# Values estimated by a neural network

amorphous La2O3-SiO2-P2O5 (molar ratio 30.2:56.1:13.7) | ML-DFT-r2SCAN (remark: a learned potential made the glass) | low-frequency dielectric constant: 12
amorphous Ga47Si43Hf10 oxide | ML-DFT-r2SCAN (remark: a learned potential made the glass) | low-frequency dielectric constant: 8
amorphous Si0.46Y0.41Al0.13O0.25N0.99 | ML-DFT-r2SCAN (remark: a learned potential made the glass) | low-frequency dielectric constant: 15
amorphous S81Cr15Te4 | ML-DFT-r2SCAN (remark: a learned potential made the glass) | low-frequency dielectric constant: 7.5
amorphous HfO2/Ga2O3-doped ZrO2 (12.4 mol% HfO2 and 3.1 mol% Ga2O3) | ML-DFT-r2SCAN (remark: a learned potential made the glass) | low-frequency dielectric constant: 23
amorphous ZrO2-Bi2O3-CaO (molar ratio 56.3:19.8:24) | ML-DFT-r2SCAN (remark: a learned potential made the glass) | low-frequency dielectric constant: 23
amorphous Ag41As27Ge17P15 | ML-DFT-r2SCAN (remark: a learned potential made the glass) | low-frequency dielectric constant: 23
amorphous Ti55Si20Ba17Bi8 oxide | ML-DFT-r2SCAN (remark: a learned potential made the glass) | low-frequency dielectric constant: 18
amorphous HfO2-Sc2O3-SiO2 (molar ratio 71.5:11.7:16.8) | ML-DFT-r2SCAN (remark: a learned potential made the glass) | low-frequency dielectric constant: 16
amorphous SiO2-K2O-B2O3 (molar ratio 69.3:20.3:10.5) | ML-DFT-r2SCAN (remark: a learned potential made the glass) | low-frequency dielectric constant: 5.4
amorphous Si0.48Mg0.3B0.14Ca0.08O1.07N0.32 | ML-DFT-r2SCAN (remark: a learned potential made the glass) | low-frequency dielectric constant: 8
amorphous Hf0.97B0.03O0.79N0.79 | ML-DFT-r2SCAN (remark: a learned potential made the glass) | low-frequency dielectric constant: 25
amorphous TiO2-Al2O3-HfO2 (molar ratio 47:20.5:32.5) | ML-DFT-r2SCAN (remark: a learned potential made the glass) | low-frequency dielectric constant: 18
amorphous Ta84Mg16 oxynitride with 51% N | ML-DFT-r2SCAN (remark: a learned potential made the glass) | low-frequency dielectric constant: 24
amorphous Mg0.72Ca0.28O0.75N0.17 | ML-DFT-r2SCAN (remark: a learned potential made the glass) | low-frequency dielectric constant: 12
amorphous S58Al26Zr10B6 oxynitride with 64% N | ML-DFT-r2SCAN (remark: a learned potential made the glass) | low-frequency dielectric constant: 11
amorphous Hf56Al21Nb14Y9 oxide | ML-DFT-r2SCAN (remark: a learned potential made the glass) | low-frequency dielectric constant: 18
amorphous HfO2-ZrO2-La2O3-SiO2 (molar ratio 38.9:37.7:14.3:9.1) | ML-DFT-r2SCAN (remark: a learned potential made the glass) | low-frequency dielectric constant: 21
amorphous TeO2-Al2O3-ZrO2 (molar ratio 76.7:16.3:7) | ML-DFT-r2SCAN (remark: a learned potential made the glass) | low-frequency dielectric constant: 15
amorphous Bi44Sb37P19 | ML-DFT-r2SCAN (remark: a learned potential made the glass) | low-frequency dielectric constant: 39
amorphous Hf0.5Sc0.3Al0.2O1.11N0.43 | ML-DFT-r2SCAN (remark: a learned potential made the glass) | low-frequency dielectric constant: 20
amorphous B2O3-doped ZnO (11.7 mol% B2O3) | ML-DFT-r2SCAN (remark: a learned potential made the glass) | low-frequency dielectric constant: 11
amorphous ZrO2-TiO2-La2O3-SiO2 (molar ratio 48.9:39.1:8.7:3.3) | ML-DFT-r2SCAN (remark: a learned potential made the glass) | low-frequency dielectric constant: 24
amorphous SnO2-GeO2-Ga2O3 (molar ratio 48.1:44.9:7) | ML-DFT-r2SCAN (remark: a learned potential made the glass) | low-frequency dielectric constant: 11
amorphous Co78Hf22 oxide | ML-DFT-r2SCAN (remark: a learned potential made the glass) | low-frequency dielectric constant: 15
amorphous Si77Zr23 oxynitride with 72% N | ML-DFT-r2SCAN (remark: a learned potential made the glass) | low-frequency dielectric constant: 11
amorphous H46Si39O15 (mass density 1.941 g cm⁻³) | ML-DFT-r2SCAN (remark: a learned potential made the glass) | low-frequency dielectric constant: 6.5
amorphous SnO2-ZnO-In2O3-La2O3 (molar ratio 61.6:22.1:9.9:6.4) | ML-DFT-r2SCAN (remark: a learned potential made the glass) | low-frequency dielectric constant: 16
amorphous BaO-HfO2 (molar ratio 60:40) | ML-DFT-r2SCAN (remark: a learned potential made the glass) | low-frequency dielectric constant: 16
amorphous SiO2-B2O3-SrO-MgO (molar ratio 40.7:19.8:32.3:7.2) | ML-DFT-r2SCAN (remark: a learned potential made the glass) | low-frequency dielectric constant: 7.0
amorphous SnO2-Al2O3-Nb2O5-In2O3 (molar ratio 64.9:16.9:10.1:8.1) | ML-DFT-r2SCAN (remark: a learned potential made the glass) | low-frequency dielectric constant: 14
amorphous B41Si59 (mass density 2.537 g cm⁻³) | ML-DFT-r2SCAN (remark: a learned potential made the glass) | low-frequency dielectric constant: 22